Machine-learning estimates, not calculations

Fm-3m GeTe(111) on I41/amd YVO4(100) was studied in ML-predicted r²SCAN+rVV10, where its ideal work of separation equals 0.38 J/m².